Machine-learning estimates, not calculations

Calculations on Li on Al's site next to Li on Al's site in alpha-Al2O3 [R-3c] with ML-predicted hybrid DFT (HSE06) (remark: shallow levels aren't counted) yield a (-2/-3) charge transition level above the VBM of 2.25 eV.
With surrogate hybrid DFT (HSE06), we obtain for the $\mathrm{Nb_{Hf}}$–$\mathrm{Zr_{Hf}}$ complex in polar orthorhombic HfO$_2$ [Pca2$_1$] (remark: shallow levels aren't counted) a (-1/-2) charge transition level above the VBM of 5.63 eV.